Properties predicted by machine learning (not calculations).

Q: What does ML-r2SCAN give for ZrGa<sub>2</sub>Al (I-4m2)?
A: The imaginary part of the interband dielectric function at 1.5 eV is 15.